Q: What does ML-r2SCAN give for K2TlGaSn4 in Cc?
A: The largest squared thickness coupling factor is 0.37 %.

Q: What does ML-r2SCAN give for orthorhombic Rb2B3O4Cl3 in P212121?
A: The largest squared thickness coupling factor is 0.21 %.

Q: What does ML-r²SCAN and PBEsol+U give for monoclinic MgFe2S3 in Pm?
A: The largest squared thickness coupling factor is 0.26 %.

Q: What does ML-r2SCAN give for tetragonal SrAg2F8 in I422?
A: The largest squared thickness coupling factor is 0.00 %.

Task: estimate the ML-r2SCAN result for tetragonal Ag2InGaS4 in I-4.
Answer: largest squared thickness coupling factor 1.65 %

Task: estimate the ML-r²SCAN+rVV10 and r²SCAN result for triclinic Ag2InPS4 in P1.
Answer: largest squared thickness coupling factor 5.61 %

Q: What does ML-r2SCAN give for triclinic Ca2La2MgSn3O12 in P1?
A: The largest squared thickness coupling factor is 0.19 %.

Q: What does ML-r2SCAN give for rhombohedral Ag3AuSe2 in R32?
A: The largest squared thickness coupling factor is 0.17 %.

Task: estimate the ML-r²SCAN+U and HSE06 result for VAs2O7 in P21.
Answer: largest squared thickness coupling factor 1.92 %

Q: What does ML-r2SCAN give for SrCa3Ge2 in Pmc21?
A: The largest squared thickness coupling factor is 0.62 %.

Task: estimate the ML-r²SCAN+rVV10 and r²SCAN result for monoclinic Cu2Ge2Te3S in C2.
Answer: largest squared thickness coupling factor 0.58 %

Task: estimate the ML-r2SCAN result for tetragonal BeHoAlO4 in I4mm.
Answer: largest squared thickness coupling factor 1.65 %